Estimated by a model fitted to DFT

monoclinic O2Zr in P21/c, #14, complex formed by a silver substitutional on zirconium and a titanium substitutional on zirconium by surrogate DFT-HSE06 (remark: shallow levels aren't counted) => transition level above valence band (-1/-2) 1.75 eV
molybdenite (MoS2) in P63/mmc, #194, complex formed by an aluminum substitutional on molybdenum and beryllium at an interstitial site by surrogate DFT-HSE06 (remark: shallow levels aren't counted) => transition level above valence band (0/-1) 0.43 eV